Estimated by a model fitted to DFT

wurtzite ZnO, N_i carrying total charge +3 / ML-r2SCAN / migration barrier: 1.38 eV
monoclinic Ga2O3, nearest-neighbour configuration of the S_O substitutional defect and the Ni_i defect / ML-HSE06 / pair binding energy at total charge +4: -0.86 eV
HfSiO4 (I41/amd), I on O's site next to N on O's site / ML-HSE06 / binding energy for I_O(+1) + N_O(+1) → I_O–N_O(+2): 0.93 eV
Hf0.5Zr0.5O2 in hafnia's polar orthorhombic form, with Hf and Zr in alternate (001) planes, Si_Zr-H_i complex / ML-predicted HSE06 / binding energy (positive if they attract) (Si_Zr(0) + H_i(+1) → Si_Zr–H_i(+1)): 0.76 eV
molybdenite (MoS2) (P63/mmc), Be on Mo's site next to F on S's site / ML-predicted HSE06 (remark: shallow levels aren't counted) / energy of the -1/-2 transition above the valence band top: 0.74 eV
GaAs (F-43m), Cu migration by the interstitial mechanism, zinc-blende, charge 0 / surrogate HSE06 / migration barrier: 0.33 eV
A-type La2O3, Hf on La's site next to Sc on La's site / ML-HSE06 / charge-conserving binding energy for Hf_La(+1) + Sc_La(+1) → Hf_La–Sc_La(+2): 0.2 eV
α-Al2O3, complex of interstitial Cu and an extra, interstitial H atom / ML-estimated HSE06 (remark: shallow levels aren't counted) / transition level below conduction band (0/-2): 0.4 eV
CaF2 (Fm-3m), P-on-Ca substitution and an extra F atom between lattice sites on neighbouring sites / ML-estimated HSE06 (remark: shallow levels aren't counted) / +2/0 ionization level above the VBM: 3.79 eV
monoclinic ZrO2 (P21/c), substitutional Si on the Zr site and Se occupying one O site side by side / ML-HSE06 (remark: shallow levels aren't counted) / position of the 0/-2 level above the VBM: 5.05 eV
c-BN, interstitial Be next to interstitial H / ML-HSE06 (remark: shallow levels aren't counted) / 0/-1 transition level relative to the CBM (downward): 0.38 eV
litharge-type SnO, Zr_Sn-Sn_i complex / surrogate HSE06 (remark: shallow levels aren't counted) / ε(+2/0) referenced to the valence band edge: 0.55 eV